Predictions of a model fitted to DFT for real and hypothetical materials (not simulated directly):

Formula & Method & Result \\
\hline
Bi2Al4O9(100) [Pbam]/ZnAl2O4(110) [Fd-3m] heterointerface & ML-r²SCAN+rVV10 with HSE06 band edges & ΔEv (Bi2Al4O9 relative to ZnAl2O4) 0.78 eV \\
AlF3(10-11) [R-3c]/SnO2(100) [P42/mnm] heterointerface & ML-r²SCAN+rVV10 with HSE06 band edges & ΔEv (AlF3 relative to SnO2) -2.36 eV \\